formula, space group, theory, conduction-band effective mass [mₑ]
Cs2RbUVCl10, C2, ML-r²SCAN+U+rVV10, 22
monoclinic Au2HfTe3, C2/m, ML-r²SCAN+rVV10, 0.7